Machine-learning estimates, not calculations

{"compound": "polar orthorhombic hafnium(IV) oxide", "space_group": "Pca21", "system": "interstitial N diffusion, q=-1", "method": "ML-estimated DFT-r2SCAN", "migration barrier [eV]": 0.85}
{"compound": "low quartz (silicon(IV) oxide)", "system": "Li substituting for Si complexed with an interstitial K atom", "method": "ML-estimated DFT-HSE06", "remark": "shallow levels aren't counted", "ε(-1/-2) − Ev [eV]": 3.94}
{"compound": "rutile GeO2", "space_group": "P42/mnm", "system": "K on Ge's site next to Zr on Ge's site", "method": "ML-predicted DFT-HSE06", "binding energy (positive = bound) for (K_Ge-Zr_Ge)⁺¹ from K_Ge⁺¹ + Zr_Ge⁰ [eV]": 0.37}
{"compound": "beta-trisilicon tetranitride", "system": "Sn substituting for Si complexed with Zr substituting for Si", "method": "ML-predicted DFT-HSE06", "remark": "shallow levels aren't counted", "ε(0/-2) − Ev [eV]": 3.99}
{"compound": "zinc-blende gallium monoarsenide", "system": "Ta substituting for Ga complexed with Te substituting for As", "method": "ML-estimated DFT-HSE06", "remark": "shallow levels aren't counted", "ε(+2/+1) − Ev [eV]": 0.4}
{"compound": "wurtzite gallium mononitride", "system": "C substituting for Ga complexed with an interstitial Cr atom", "method": "ML-DFT-HSE06", "binding energy (positive = bound) for (C_Ga-Cr_i)⁺³ from C_Ga⁺¹ + Cr_i⁺² [eV]": 0.87}
{"compound": "ZrSiO4", "space_group": "I41/amd", "system": "Pt migration by the interstitial mechanism, zircon-type, charge 0", "method": "estimated DFT-HSE06", "migration barrier [eV]": 0.57}
{"compound": "wurtzite zinc monoxide", "space_group": "P63mc", "system": "diffusion of the P_O-V_O complex, q=+1", "method": "surrogate DFT-r2SCAN", "migration barrier [eV]": 1.78}
{"compound": "ordered Hf0.5Zr0.5O2", "space_group": "Pc", "system": "Ag substituting for Zr complexed with La substituting for Hf, an ordered alloy", "method": "ML-estimated DFT-HSE06", "binding energy (positive = bound) for (Ag_Zr-La_Hf)⁻² from Ag_Zr⁻¹ + La_Hf⁻¹ [eV]": 0.42}
{"compound": "BeO", "space_group": "P63mc", "system": "Nb migration by the vacancy mechanism, wurtzite, on Be's site, paired with a vacancy of Be, charge +1", "method": "ML-DFT-r2SCAN", "migration barrier [eV]": 2.58}
{"compound": "bixbyite diindium trioxide", "space_group": "Ia-3", "system": "Cu substituting for In complexed with Ge substituting for In", "method": "estimated DFT-HSE06", "binding energy (positive = bound) for (Cu_In-Ge_In)⁺¹ from Cu_In⁰ + Ge_In⁺¹ [eV]": 0.23}
{"compound": "diamond (carbon)", "system": "substitutional Si complexed with substitutional Sn", "method": "estimated DFT-HSE06", "binding energy (positive = bound) for (Si_C-Sn_C)⁰ from Si_C⁰ + Sn_C⁰ [eV]": -3.18}
{"compound": "4H-carborundum", "system": "Cl substituting for Si complexed with N substituting for Si", "method": "ML-DFT-HSE06", "binding energy (positive = bound) for (Cl_Si-N_Si)⁺³ from Cl_Si⁺² + N_Si⁺¹ [eV]": 0.19}
{"compound": "rock-salt magnesium monoxide", "system": "Ti substituting for Mg complexed with an interstitial Fe atom", "method": "estimated DFT-HSE06", "binding energy (positive = bound) for Fermi level at the valence band maximum [eV]": -2.29}
{"compound": "hexagonal lanthanum sesquioxide", "space_group": "P-3m1", "system": "Se substituting for O complexed with a vacancy on the La sublattice", "method": "ML-estimated DFT-HSE06", "remark": "shallow levels aren't counted", "Ec − ε(-1/-3) [eV]": 2.77}
{"compound": "zinc-blende indium monophosphide", "space_group": "F-43m", "system": "W substituting for In complexed with a vacancy on the P sublattice", "method": "ML-estimated DFT-HSE06", "remark": "shallow levels aren't counted", "ε(+2/+1) − Ev [eV]": 0.79}
{"compound": "zinc-blende ZnSe", "space_group": "F-43m", "system": "interstitial Fe diffusion, q=0", "method": "ML-estimated DFT-r2SCAN", "migration barrier [eV]": 0.51}
{"compound": "indium gallium zinc oxide", "space_group": "P2/m", "system": "In antisite on the O site complexed with P substituting for Ga, an ordered alloy", "method": "surrogate DFT-HSE06", "binding energy (positive = bound) for (In_O-P_Ga)⁺¹ from In_O⁻¹ + P_Ga⁺² [eV]": 2.02}
{"compound": "fcc elemental rhodium", "space_group": "Fm-3m", "system": "diffusion of the Re_Rh-V_Rh complex", "method": "surrogate DFT-r2SCAN", "migration barrier [eV]": 1.99}
{"compound": "monoclinic ZrO2", "space_group": "P21/c", "system": "interstitial Cr next to interstitial N", "method": "ML-predicted DFT-HSE06", "remark": "shallow levels aren't counted", "ε(+4/+3) − Ev [eV]": 1.45}
{"compound": "rutile SnO2", "space_group": "P42/mnm", "system": "C on O's site next to Mn on Sn's site", "method": "ML-estimated DFT-HSE06", "binding energy (positive = bound) for (C_O-Mn_Sn)⁺⁶ from C_O⁺⁶ + Mn_Sn⁰ [eV]": 1.31}
{"compound": "anatase (titanium(IV) oxide)", "system": "B substituting for Ti complexed with W substituting for Ti", "method": "ML-predicted DFT-HSE06", "remark": "shallow levels aren't counted", "Ec − ε(0/-1) [eV]": 0.01}
{"compound": "wurtzite aluminium nitride", "system": "Ba substituting for Al complexed with Fe substituting for Al", "method": "surrogate DFT-HSE06", "binding energy (positive = bound) for (Ba_Al-Fe_Al)⁻¹ from Ba_Al⁻¹ + Fe_Al⁰ [eV]": 0.32}
{"compound": "elemental silicon-I", "system": "substitutional Sr complexed with an interstitial Cu atom", "method": "estimated DFT-HSE06", "remark": "shallow levels aren't counted", "ε(+2/+1) − Ev [eV]": 0.07}